Surrogate-model predictions for known or invented materials (not simulated directly)

| Compound | Space group | Functional | Plasma frequency [eV] |
|---|---|---|---|
| BiSc6Se3S2 | C2/m, No. 12 | ML-r2SCAN | 3.0 |
| Nb6Fe2Ir11 | R-3m, No. 166 | ML-r2SCAN | 2.5 |
| Zr2Ir2Au | Cmm2, No. 35 | ML-r2SCAN | 3.6 |
| Pd6PtCu2 | P42/mnm, No. 136 | ML-r2SCAN | 4.5 |
| Sc2MgSn6 | Cmmm, No. 65 | ML-r2SCAN | 4.6 |
| Ti6Co2IrPd3 | P2/c, No. 13 | ML-r2SCAN | 2.5 |
| LaRh2OsB | P21, No. 4 | ML-r2SCAN | 3.1 |
| CaMg14Hf | P4/mmm, No. 123 | ML-r2SCAN | 4.0 |
| KPu3Cl8 | Pm-3m | ML-r2SCAN+rVV10 | 0.4 |
| TiMnGa4 | P4/mmm | ML-r2SCAN | 3.6 |
| PdPtAl4 | P4/mmm, No. 123 | ML-r2SCAN | 7.8 |
| Ta2AuC | P63/mmc, No. 194 | ML-r2SCAN | 4.9 |